Output of a DFT surrogate for materials that may not exist:

Task: estimate the ML-r2SCAN+rVV10, from the Fermi surface result for triclinic V8Fe2Te6Rh3S12 (P1).
Answer: mean plasma frequency 0.61 eV